# Learned estimates of DFT results for materials that may not exist (not calculations)

Ba2CaAu3As4 in P-4m2, #115
functional: ML-DFT-r2SCAN
enthalpy of formation: -0.86 eV/atom